Estimates from a network trained on simulations for known or invented materials

[ML-r2SCAN] La5NiIn2 (space group Pbam), (100) surface: work function φ = 2.67 eV